Estimates for ideal, clean interfaces

With ML-r2SCAN+rVV10, we obtain for a Ni3S2 (10-11)/PdTe (10-10) junction a work of interfacial separation of 0.78 J/m2.
Calculations on a PdCu3 (111)/KF (100) junction with ML-r2SCAN+rVV10 (remark: this method failed a lab check: work of separation) yield a work of interfacial separation of 0.35 J/m2.
With ML-r2SCAN+rVV10, we obtain for a Ni3S2 (10-11)/Ir (100) junction a work of interfacial separation of 3.14 J/m2.
With ML-r2SCAN+rVV10, we obtain for a Mo2C (101)/BaTe2 (100) junction (remark: this method failed a lab check: work of separation) a work of interfacial separation of 2.07 J/m2.
Calculations on a HoHg (110)/TiC (100) junction with ML-r2SCAN+rVV10 yield a work of interfacial separation of 2.3 J/m2.
Calculations on P63/mmc VP(10-10) on Pa-3 ZnSe2(100) with ML-r2SCAN+rVV10 (remark: this method failed a lab check: work of separation) yield a work of interfacial separation of 1.45 J/m2.
Calculations on an YRh2 (100)/CaTiO3 (010) junction with ML-r2SCAN+rVV10 (remark: this method failed a lab check: work of separation) yield a work of interfacial separation of 2.21 J/m2.
With ML-r2SCAN+rVV10, we obtain for a TiN (001)/α-cristobalite-type SiO2 (111) stack (remark: this method failed a lab check: a work of adhesion's change between two substrates) a work of separation (WoS) of 1.52 J/m2.